Neural-network predictions for known or invented materials (not simulated directly)

crystal  symmetry  system  method  valence band maximum below the vacuum level [eV]
(010) Ba2 N3 V1 surface  C2/c  -  ML-r²SCAN  2.0
Cs2ZrF6  C2/c  (021) surface  ML-r2SCAN+rVV10  7.6
(110) platinum diphosphide surface  Cmc21  -  ML-r²SCAN  5.3
(010) Cd1 Ga1 P3 Si1 surface  Cc  -  ML-r²SCAN  5.6
Y2Sn2O5S2  I4/mmm  (001) surface  ML-r2SCAN+rVV10  6.8
Ca3O(SO4)2  P21/m  (10-2) surface  ML-r2SCAN+rVV10  6.4
(0001) Li1 Lu1 Te2 surface  P3m1  -  ML-r2SCAN+rVV10  4.0
(111) ordered CaSnTeSe0.6S0.4 surface  P1  -  ML-r2SCAN+rVV10  4.5
(011) Rb3 Se4 Ta1 surface  Pnma  -  ML-r2SCAN+rVV10  4.5
(310) Be1 Ge1 O4 Sr1 surface  Cc  -  ML-r²SCAN  6.1
(010) ordered Rb0.5K0.5GaO2 surface  Pbca  -  ML-r²SCAN  4.1
Be6GeC4  Pm-3n  (110) surface  ML-r²SCAN  4.0
PbMg2O4  Imma  (101) surface  ML-r²SCAN  5.3
(110) Fe3 La3 O12 Y2 surface  Ia-3d  -  ML-r²SCAN  4.3
(102) Ni5 O21 Ti2 Zn12 surface  C2  -  ML-r²SCAN  5.0
(100) barium metaniobate surface  Pmma  -  ML-r²SCAN  5.8